Estimated by a model fitted to DFT

NdHg (110) on top of LuRh2 (110) / ML-estimated r²SCAN+rVV10 / work of separation: 3.12 J/m2
Nb2B3 (010) on top of Pd3P2S8 (0001) / ML-estimated r²SCAN+rVV10 (remark: this method failed a lab check: work of separation) / work of separation: 2.29 J/m2